Machine-learning estimates, not calculations

[ML-estimated HSE06] zinc-blende ZnS in F-43m, Ni_i interstitial beside a C_S substitution: binding energy (positive if they attract) (Fermi level at the conduction band's bottom) = 0.71 eV
[estimated HSE06] CuAu-I ordered InGaAs2 in P-4m2, vacancy on the As sublattice next to P occupying one As site, an ordered alloy: Fermi-level-dependent binding energy at the valence band's top = 0.12 eV
[ML-predicted HSE06] rutile TiO2, single Mg atom replacing Ti as a nearest neighbour of the Ta_Ti substitutional defect: binding energy (positive if they attract) (between neutral defects) = 2.78 eV
[ML-HSE06] diamond, complex of a Be interstitial and a Li_i interstitial (remark: shallow levels aren't counted): energy of the +2/+1 transition above the valence band top = 1.61 eV
[ML-estimated r2SCAN] 4H-SiC, +1 state of interstitially diffusing Lu: diffusion barrier = 2.28 eV
[ML-estimated HSE06] cubic BN, nearest-neighbor pair of a Zr atom occupying a B site and substitutional C on the N sublattice (remark: shallow levels aren't counted): (0/-1) level measured from the valence band maximum = 5.63 eV
[ML-estimated HSE06] sapphire (Al2O3), Cl_i defect directly beside Li on the Al sublattice: reaction energy gain for Li_Al(-2) + Cl_i(-1) → Li_Al–Cl_i(-3) = -0.16 eV
[surrogate r2SCAN] Y2O3 in Ia-3, vacancy-mediated S diffusion, bixbyite, on O's site, paired with a vacancy of O, charge +2: migration barrier = 1.87 eV
[ML-predicted HSE06] zinc-blende ZnSe in F-43m, Ga in place of one Zn atom next to S on the Se site (remark: shallow levels aren't counted): transition level above valence band (+1/-1) = 2.37 eV
[surrogate HSE06] monoclinic ZrO2, Re_Zr-H_i pair: binding energy evaluated at the conduction band's bottom = -0.03 eV
[ML-predicted r2SCAN] ZnTe in F-43m, interstitial Pd [+2], zinc-blende: hopping barrier for long-range diffusion = 0.5 eV
[ML-r2SCAN] YF3, Pd_int with charge 0, orthorhombic: rate-limiting migration barrier = 0.72 eV